At the ML-r²SCAN+rVV10 with HSE06 band edges level, a Rh(111) coating on SnO2(100) shows an electron barrier height of 0.20 eV.
According to ML-r²SCAN+rVV10 with HSE06 band edges, a Cr(110) coating on InTaO4(010) has an electron barrier height of 1.14 eV.
According to ML-r²SCAN+rVV10 with HSE06 band edges, a Cu(001) coating on Ta3N5(011) has an electron barrier height of 0.12 eV.
At the ML-r²SCAN+rVV10 with HSE06 band edges level, a Hf(0001) coating on PbO(001) shows an electron barrier height of 0.49 eV.
At the ML-r²SCAN+rVV10 with HSE06 band edges level, Ga(010) on SnO2-ended BaSnO3(001) (cubic perovskite structure) shows an electron barrier height of -0.29 eV.
At the ML-r²SCAN+rVV10 with HSE06 band edges level, a Cu3Au(111) coating on CaWO4(112) shows an electron barrier height of 1.51 eV.
At the ML-r²SCAN+rVV10 with HSE06 band edges level, a Pd(001) coating on YVO4(100) shows an electron barrier height of 0.75 eV.
At the ML-r²SCAN+rVV10 with HSE06 band edges level, a W(110) coating on ScPO4(100) shows an electron barrier height of 2.06 eV.